To the reader: each result here is what a machine-learned model estimates the named functional would give, not a calculation or measurement. Some random noise has been added.

For an interstitial F atom at the interface that Si (100) forms with Zr₀.₉Al₀.₁O₁.₉₅ (remark: an idealized interface; a learned potential made the glass), the solute segregation energy (energy with the dopant at its preferred interface site less that with it in the semiconductor) at the ML-estimated r2SCAN level of theory is -1.9 eV.
For a vacancy of Si next to interstitial Mo in diamond cubic Si (Fd-3m), we find the ML-estimated HSE06 association energy for neutral defects (isolated defects minus complex) to be 3.0 eV.
We consider a defect pair of substitutional vanadium on the silicon site and substitutional barium on the germanium site in zinc-blende Si0.5Ge0.5 (ordered alloy structure), for which the ML-estimated HSE06 binding energy of the complex (positive if bound) for neutral pair from neutral constituents is 3.0 eV.
The ML-estimated r2SCAN data give the interface segregation energy (lowest-energy interface site minus semiconductor bulk site) for an extra Pt atom between lattice sites at the TiSi (FeB type)/Ge (110) interface (remark: an idealized interface) as about -2.26 eV.
The solute segregation energy (energy with the dopant at its preferred interface site less that with it in the semiconductor) that ML-estimated r2SCAN assigns to one Mo atom in an interstitial position at the buried interface of Zr₂Si (relaxed from COD 2310931)-covered Ge (111) (remark: an idealized interface) is about -3.5 eV.
Property: binding energy (positive if they attract) (between neutral defects); system: Se substituting for O next to Si substituting for O in α-quartz GeO₂ (P3₁21, no. 152); ML-estimated HSE06 value: 0.24 eV.
The table lists the ML-estimated HSE06 binding energy of the complex for neutral defects (energy cost of separating the pair) for Si on N's site next to interstitial O in h-BN (P63/mmc) as 3.3 eV.
ML-estimated r2SCAN interfacial segregation energy (energy at the preferred interface site, taking the semiconductor interior as zero) for an interstitial B atom located at the Si (110)/NbGe₂ (CrSi2 type) boundary (remark: an idealized interface): about -3.6 eV.
In this work, the interfacial segregation energy for substitutional Sn at the interface of Ge (100) with an overlayer of Re (remark: an idealized interface) at the ML-estimated r2SCAN level is -0.22 eV.
For TiAl (101) on Hf-terminated SrHfO₃ (101) with S at 0.40 monolayer coverage where the two meet (remark: not checked against measurements), ML-estimated r2SCAN gives the relaxed separation work (lower of the values for leaving the impurity on the film or on the substrate) as 0.6 J/m2.
In the case of Ge on the Si sublattice at the buried interface of Sc₂Pt (relaxed from COD 2106085)-covered Si (111) (remark: an idealized interface), the dopant segregation energy (best interface site relative to the semiconductor interior, negative if the interface is preferred) from ML-estimated r2SCAN is about 0.0 eV.
The segregation energy (dopant energy at the best interface site minus that inside the semiconductor) obtained with ML-estimated r2SCAN for one Si atom in place of a host Ge atom sitting between the Ti₂N film and the Ge (100) surface (remark: an idealized interface) is about 0.0 eV.
Density functional theory with ML-estimated r2SCAN+rVV10 puts the work of separation (relaxed separated slabs minus the joined interface, per unit area, with the impurity on its preferred side) for the Au (111)/TaSi₂ (11-21) boundary decorated with 11.3 C atoms per square nanometre (remark: this method has passed no lab check, and failed one on pairs that react) at 1.3 J/m2.
The interstitial trapping energy obtained with ML-estimated HSE06 for a dopant-vacancy complex of composition C4V in diamond-cubic germanium (Fd-3m, #227) with an extra Ru atom between lattice sites attached (remark: all defects neutral) is 2.5 eV.
The ML-estimated HSE06 number for the vacancy-dopant cluster binding energy (amount by which the neutral cluster lies below all its isolated neutral parts) of a vacancy decorated with one Ga and three Al on adjacent substitutional sites in α-Ge is 2.25 eV.
Note on Bi (0001) on Ti-terminated TiB₂ (0001) with 2.29 ML of B between them (remark: this method has passed no lab check, and failed one on pairs that react): work of separation (relaxed, with the impurity staying on whichever surface gives the lower energy) with ML-estimated r2SCAN+rVV10 is about 1.7 J/m2.
The ML-estimated HSE06 number for the neutral-state binding energy of a defect pair in 1L WS₂ with Bi substituting for S next to an added Ta atom on top of the layer is 0.83 eV.
The ML-estimated HSE06 E_bind (neutral defects, energy released on pairing) for substitutional zinc on the indium site next to interstitial vanadium in bixbyite indium oxide (Ia-3, cubic) is about 3.97 eV.
